Values estimated by a neural network for real and hypothetical materials (not calculations).

According to ML-r²SCAN+rVV10, bilayer GeP₂S₆ (remark: this method failed a lab check) has a W_sep of 0.26 J m⁻².

At the ML-r²SCAN+rVV10 level, Nb(110) bonded to RuO₂(100) (rutile structure) (remark: this method failed a lab check) shows an ideal work of separation of 5.4 J m⁻².

According to ML-r2SCAN, CeS₂H₂I in #11 has an effective mass of holes of 19 mₑ.

According to ML-r2SCAN, RbUNbO6 in Imma has an effective mass of holes of 2.5 mₑ.

According to ML-r²SCAN with HSE06 band edges, a Sn vacancy in CdSn₂SiSe₄ in #92 (growth conditions most conducive to defect formation) (remark: further charges may be stable) has a formation energy (E_F = E_g/2) of 0.1 eV.

At the ML-r²SCAN+rVV10 level, a-Al₀.₆₅Ca₀.₃₅O₁.₃₃ (remark: a learned potential made the glass) shows a ΔE_form of -3.3 eV atom⁻¹.

According to ML-r²SCAN+rVV10, Sr2Ga10Te15Se6 in R3 (remark: without LO-TO splitting) has a highest-frequency Γ mode without LO–TO splitting of 264 cm⁻¹.

According to ML-HSE06 + spin-orbit coupling, an InP/Al₀.₈₁₂₅Ga₀.₁₈₇₅As₀.₆₂₅Sb₀.₃₇₅ heterostructure (substrate: InAs(001)) (remark: this method failed a lab check) has a barrier height for electrons going from InP to Al₀.₈₁₂₅Ga₀.₁₈₇₅As₀.₆₂₅Sb₀.₃₇₅ of 0.6 eV.

According to ML-r2SCAN, RhCu₁₄Fe in #38 has an unscreened plasma frequency of 4.3 eV.

At the ML-HSE06 level, a-S₀.₇₁As₀.₂₇Si₀.₀₂ (remark: a learned potential made the glass) shows an estimated E_g (without band tails) of 2.8 eV.

According to ML-r2SCAN, Zn₂RaP₂ in #164 has a compression modulus of 61 GPa.

According to ML-r2SCAN, amorphous Al77Hf17Si6 oxynitride with 32% N (remark: a learned potential made the glass) has a dielectric constant κ (static) of 11.

According to ML-r2SCAN, a (112) slab of K₂C₂Te in #139 (from the bulk band edges) has an ionization potential (IP) of 3.7 eV.

According to ML-r²SCAN+rVV10, CaS(100) covered by Y₂Si₂O₇(110), coincidence cell 2 (remark: this method failed a lab check) has an ideal work of separation of 0.7 J m⁻².

According to ML-r²SCAN+rVV10 with HSE06 band edges, Au(100)/CuInS₂(101) (remark: this method failed a lab check) has an n-type SBH of 0.4 eV.

According to ML-PBEsol, Ga₇Ag₅Ca in #187 has a resistivity ρ at 300 K of 21 μΩ·cm.

At the ML-HSE06 level, a (103) slab of Sc₂La₂SrO₇ in #139 (from the bulk band edges) shows an ionization potential (IP) of 5.2 eV.

According to ML-r2SCAN, Ba3SeO6 in P21/c has a formation energy of -2.3 eV atom⁻¹.

According to ML-r²SCAN with HSE06 band edges, TiIr on top of CdTe(001) (remark: this method failed a lab check) has an n-type SBH of 0.4 eV.

At the ML-r2SCAN level, Al₂Si₂S₇ in #5 shows a clamped-ion permittivity ε_∞ computed with the r2SCAN functional of 4.8.

According to ML-r²SCAN+rVV10, the interchange of one Cr atom and one Au atom in Cr₂AuGe₄ in #227 (charge: 0) has a swap energy ΔE_swap for two nearby atoms of 1.0 eV.

According to ML-HSE06, BPF₆ in #143 has a clamped-ion dielectric permittivity ε(∞) of 1.9.

At the ML-PBE0 level, AcGeN₃ in #5 shows an ε(0) of 16.

At the ML-r²SCAN with hybrid band edges level, an amorphous Al₂O₃/monolayer MoSe₂ stack (remark: a learned potential made the glass; this method failed a lab check) shows a conduction band offset (Al₂O₃ relative to MoSe₂) of 1.7 eV.

According to ML-r²SCAN+rVV10, bilayer Fe₂PTe₂ (remark: this method failed a lab check) has a W_sep of 0.36 J m⁻².

According to ML-r²SCAN+U+rVV10, Ni(BrO₃)₂ (nickel(II) bromate) in #4 has a compression modulus of 34 GPa.

At the ML-DD-RSH-CAM level, a Nb-on-Si substitution in Mg₂Si₂AsP₃ in #5 (remark: further charges may be stable) shows a (0/−1) charge transition level above the VBM of 1.9 eV.

According to ML-r²SCAN+rVV10, the (011) surface of SrTaNbMoSe8 in P1 has an E_surf of 0.4 J m⁻².

According to ML-r²SCAN+D3, amorphous As13Al4Se83 (remark: a learned potential made the glass) has an estimated E_g (without band tails) of 1.6 eV.

According to ML-r²SCAN+rVV10, a-Zn₀.₄₄Ge₀.₂₈Sn₀.₂₈O₁.₅₆ (remark: a learned potential made the glass) has an E of 97 GPa.

At the ML-r²SCAN+rVV10 level, monolayer PbI2 on RhTe2 shows a work of separation without relaxation of 0.2 J m⁻².

According to ML-r2SCAN, Al₃Zn in #65 has an unscreened plasma frequency of 9.9 eV.